Estimated by a model fitted to DFT

When B on Hf's site next to interstitial Li in HfO2 in Pca21 is calculated with surrogate HSE06 hybrid DFT, the binding energy (Fermi level at the host's own trapped hole's level, positive if bound) is 0.93 eV.